crystal  method  remark  work of separation [J/m²]
P63/mmc Hf3Al3C5(0001) on F-43m ZnSe(100), fit 2  ML-r2SCAN+rVV10  this method failed a lab check  1.68
P-3m1 SnSe2(0001) covered by I4/mmm MoSi2(110)  ML-r2SCAN+rVV10  this method failed a lab check  1.18
Fm-3m MgO(100) covered by Fdd2 Ag2O3(110)  ML-r2SCAN+rVV10  this method failed a lab check  1.19
P63/mmc Zr2InN(0001) covered by Pm-3m MgPd(110)  ML-r2SCAN+rVV10  this method failed a lab check  3.29
P42/ncm AuBr(001) on R-3m NiBr2(0001)  ML-r2SCAN+rVV10  this method failed a lab check  0.19
Pm-3n Nb3Te(111) covered by I4/mcm BaTe2(112)  ML-r2SCAN+rVV10  this method failed a lab check  2.34
R-3m LiRhO2(10-14) covered by C2/m TaAs2(10-1)  ML-r2SCAN+rVV10  this method failed a lab check  1.33
I-42d MgGeP2(110) covered by I4/mmm Ca4Sb2O(001)  ML-r2SCAN+rVV10  this method failed a lab check  0.63
P-3m1 La2O2Se(0001) covered by I-42m Cu2HgSiTe4(001)  ML-r2SCAN+rVV10  this method failed a lab check  0.60
Im-3m Ta(100) on P21/m TiS3(001)  ML-r2SCAN+rVV10  this method failed a lab check  4.18
Pm-3m TiRe(110) covered by P42/mnm TaO2(110)  ML-r2SCAN+rVV10  this method failed a lab check  3.01
P42/mnm SnO2(100) covered by P4/nmm SnO(001)  ML-r2SCAN+rVV10  this method failed a lab check  0.63
Fd-3m LaPt2(110) covered by R-3m CdCN2(01-12)  ML-r2SCAN+rVV10  this method failed a lab check  1.72
P-3m1 PtS2(0001) covered by Fm-3m Al(100)  ML-r2SCAN+rVV10  this method failed a lab check  0.75
Pm-3m Mg3NF3(100) covered by P63/mmc Ta2GaC(0001)  ML-r2SCAN+rVV10  this method failed a lab check  1.38
F-43m GaN(110) covered by Pnma GdScO3(001)  ML-r2SCAN+rVV10  this method failed a lab check  2.51
F-43m InP(110) covered by Im-3m Fe(110)  ML-r2SCAN+rVV10  this method failed a lab check  2.56
P-4m2 HgCdTe2(100) [zincblende (110)] covered by Im-3m Cr(110), fit 3  ML-r2SCAN+rVV10  this method failed a lab check  2.01
F-43m GaSb(110) covered by Fm-3m ScSe(100)  ML-r2SCAN+rVV10  this method failed a lab check  0.76
Fd-3m ZnCr2O4(100) on P63/mmc MoSe2(0001), fit 2  ML-r2SCAN+rVV10  this method failed a lab check  0.38
Pm-3m BaSnO3(100) covered by Pm-3m K3OI(110)  ML-r2SCAN+rVV10  this method failed a lab check  1.39
I-4 Ni3P(110) covered by P4/mmm CoPt(001)  ML-r2SCAN+rVV10  this method failed a lab check  3.63
Pbca ZnAs(100) covered by Fm-3m BaTe(100)  ML-r2SCAN+rVV10  this method failed a lab check  0.42
P63/mmc Zr3Al3C5(0001) on Fmmm Cs2P3(001)  ML-r2SCAN+rVV10  this method failed a lab check  0.28
F-43m AlSb(100) covered by Fm-3m K2Te(110), fit 2  ML-r2SCAN+rVV10  this method failed a lab check  0.65
Cmcm La3TaO7(001) covered by F-43m GaAs(110)  ML-r2SCAN+rVV10  this method failed a lab check  1.10
P63/mmc Zr(10-10) covered by F-43m InSb(110)  ML-r2SCAN+rVV10  this method failed a lab check  2.52
R-3m Sb(0001) covered by P63/mcm Sc5Si3(10-10)  ML-r2SCAN+rVV10  this method failed a lab check  1.83
Fm-3m Cu(110) covered by P-3m1 TiS2(0001), fit 3  ML-r2SCAN+rVV10  this method failed a lab check  1.47
R-3m KSmS2(10-14) on R-3c Ga2O3(01-12), fit 2  ML-r2SCAN+rVV10  this method failed a lab check  1.01
Pnma LaFeO3(100) covered by F-43m BeSe(110)  ML-r2SCAN+rVV10  this method failed a lab check  1.70
P4/nmm NaMgAs(001) on P4/mbm Nb3Si2(100)  ML-r2SCAN+rVV10  this method failed a lab check  1.36